# Output of a DFT surrogate for known or invented materials

We ran ML-r2SCAN and r2SCAN+rVV10 on tetragonal GaNaSe$_2$ in P$\bar{4}$m2, tetragonal and found that its static k value is 9.0.
When rhombohedral LaAlC$_3$N$_6$ in R3c, rhombohedral is calculated with ML-r²SCAN, the static k value is 9.7.
When orthorhombic In$_3$PSe$_2$S in Pmn2$_1$, orthorhombic is calculated with ML-r2SCAN and r2SCAN+rVV10, the static k value is 11.5.
When orthorhombic Si$_{20}$BC$_{18}$N in Pmm2, orthorhombic is calculated with ML-r²SCAN, the static k value is 10.0.